{"formula": "Li2CdGeS4", "sg": "Pna2_1, orthorhombic", "xc": "ML-r2SCAN", "E_f [eV atom⁻¹]": -1.01}
{"formula": "Ca2Zn2In", "sg": "C2/m, monoclinic", "xc": "ML-r2SCAN", "E_f [eV atom⁻¹]": -0.37}
{"formula": "NbInNiAs", "sg": "R3m, rhombohedral", "xc": "ML-r2SCAN+rVV10", "E_f [eV atom⁻¹]": -0.35}
{"formula": "YCu17Pd", "sg": "R3m", "xc": "ML-r2SCAN", "E_f [eV atom⁻¹]": -0.07}